Rough figures, taken from calculations and perturbed at random.

According to approximate hybrid DFT (HSE06), the metastable transition level below conduction band (+3/+2) for N on O's site in rutile GeO2 (P42/mnm) equals 3.49 eV.
Approximate HSE06+SOC segregation energy from the bulk for sample 2 of silicon contacted by amorphous Ti$_{0.33}$Si$_{0.67}$ with the Si atom at site 4 of plane 2 (adjacent to 1 Ti and 4 Si) replaced by Ga: -1.3 eV.
Estimated migration barrier (in all three dimensions) for diffusion of Ti-site Sn via Ti vacancies in NTi (No. 225, rock-salt) (approximate DFT (r2SCAN)): about 4.07 eV.
Question: For NiGa on AlGaN2(0001) (remark: this method failed its lab check), what is the electron barrier in approximate r2SCAN with HSE06 band edges? Answer: 2.14 eV.
For reference, the approximate hybrid DFT (HSE06) binding energy (positive if they attract) (between neutral defects) for Ag on Cd's site next to a vacancy of Cd in zinc-blende CdTe (F-43m) (remark: Ag_Cd–v_Cd can rearrange into a lower defect) is 0.27 eV.
Turning to the Sn-for-Al or Sn-for-In substitution at the heterointerface of In$_{0.5}$Al$_{0.5}$As on (001)-oriented InP (1.43×10¹⁴ per cm²), the approximate DFT (r2SCAN) energy relative to the main interface site (in place of In, in the interior of InP) amounts to 0.2 eV.
Note that the approximate hybrid DFT (HSE06) migration barrier (in all three dimensions) for diffusion of B-site Al via B vacancies in AsB (No. 216, zinc-blende, q=-3) (remark: The r2SCAN search in 216 sites also met a path whose top is at only about 3.4 eV) is 3.55 eV.
System: the Rh(Se) alloy at 900 K; functional: approximate DFT (r2SCAN); free energy of segregation to grain boundaries: about -0.85 eV.
When a V$_\text{O}$-V$_\text{O}$ pair in zircon-type O$_4$SiZr is treated with approximate hybrid DFT (HSE06), the binding energy (positive if they attract) (between neutral defects) is about -0.17 eV.
